Surrogate-model predictions

formula & functional & remark & separation work [J/m²] \\
\hline
Hf(0001) on Li2SiO3(100) (lithium metasilicate structure) & ML-predicted r2SCAN+rVV10 & this method failed a lab check: a work of adhesion's change between two substrates & 0.97 \\